A machine-learned model estimated all of the following values to approximate the stated functional; they are not calculations or measurements. Some random noise has been added.

With surrogate HSE06, the neutral complex binding energy for one Ru atom in an interstitial position directly beside a single Ca atom replacing Al in zinc-blende AlAs is 1.93 eV.
The table lists the surrogate HSE06 binding energy (separated minus paired, all defects neutral) for the first-neighbour pair formed by an extra Ru atom between lattice sites and N on the Si sublattice in SiGe, ordered as zinc blende (the real alloy is random) as 0.6 eV.
Here the binding energy for zinc-blende InP containing one S atom in an interstitial position and the Ni-on-In substitution as nearest neighbours (remark: all defects neutral) is given by surrogate HSE06 as 0.8 eV.
Evaluating the relaxed adhesion energy (work per area to split the interface, minimized over which surface keeps the impurity) for Ni(111) on rutile-type RuO2(100) with F at 1/3 monolayer coverage where the two meet (remark: this method has passed no lab check, and failed one on pairs that react) with surrogate r2SCAN+rVV10 gives about 2.5 J/m².
The predicted defect-defect binding energy for interstitial Cr adjacent to an extra Li atom between lattice sites in zircon, ZrSiO4 (remark: all defects neutral), using surrogate HSE06, is 0.5 eV.
This section concerns a single Zn interstitial at an interface site in the WSi2/Si(001) stack (remark: an idealized interface), whose segregation energy (negative when the best interface site is more stable than a site inside the semiconductor) in surrogate r2SCAN is -1.93 eV.
What does surrogate r2SCAN give for the interface segregation energy of Al occupying one Si site at the Ga/Si(001) interface (remark: an idealized interface)? -0.7 eV.
The pair dissociation energy (energy needed to split the neutral pair into isolated neutral defects) obtained with surrogate HSE06 for one Mn atom in place of a host Si atom and one Nb atom in place of a host Ge atom in adjacent positions in the SiGe, ordered as zinc blende (the real alloy is random) lattice is 3.25 eV.
For the defect binding energy (pair and separate parts all uncharged, positive means bound) for interstitial Li paired with the Ta interstitial at nearest-neighbour distance in Ge, the surrogate HSE06 value is 0.89 eV.
The association energy (energy released on pairing, with all species neutral) that surrogate HSE06 assigns to the nearest-neighbour pair of Ni at an interstitial site and one Se atom in place of a host Ge atom in SiGe (F-43m) is about 0.81 eV.
For the interface segregation energy (referenced to the dopant inside the semiconductor, negative if the best interface site attracts it) of one Ga atom in place of a host Si atom at the interface of Si(110) with an overlayer of Ta5B6 (remark: an idealized interface), surrogate r2SCAN yields -0.43 eV.
System: the 1NN complex of a substitutional Te atom with one In atom in place of a host Ge atom in germanium; functional: surrogate HSE06; pair binding energy (energy of the isolated neutral defects minus that of the neutral pair): 1.8 eV.
